Estimated by a model fitted to DFT

| Compound | Theory | Remark | Work of separation [J m⁻²] |
|---|---|---|---|
| tetragonal Ag₂BaGeS₄(100) with a cubic PrH₂(111) overlayer | ML-estimated r²SCAN+rVV10 | this method failed a lab check: work of separation | 1.21 |
| P63/mmc Ti(10-10) on Pm-3m Ca3SnO(110) | ML-estimated r²SCAN+rVV10 | this method failed a lab check: work of separation | 1.67 |
| I-42d CuGaSe2(110) on Fm-3m Na2O(110) | ML-estimated r²SCAN+rVV10 | - | 1.34 |
| Cmcm ScGe(001) on P4/nmm LaOCl(001) | ML-estimated r²SCAN+rVV10 | this method failed a lab check: work of separation | 0.5 |